ML-r2SCAN+rVV10 with HSE06 band edges predicts that P63/mmc MoS2(0001) on I-42d AgGaS2(110) has a hole barrier from MoS₂ into AgGaS₂ of 0.8 eV.
ML-r2SCAN+rVV10 with HSE06 band edges gives MgBr₂(0001)/TeO₂(110), fit 2 a hole barrier from MgBr₂ into TeO₂ of -1.6 eV.
ML-r2SCAN+rVV10 with HSE06 band edges predicts that perovskite CaSnO₃(001)/Zn₃Mo₂O₉(101), fit 2 has a hole barrier from CaSnO₃ into Zn₃Mo₂O₉ of -0.4 eV.
ML-r2SCAN+rVV10 with HSE06 band edges gives BaHCl(001)/Bi₂Te₂Se(0001) a hole barrier from BaHCl into Bi₂Te₂Se of -1.0 eV.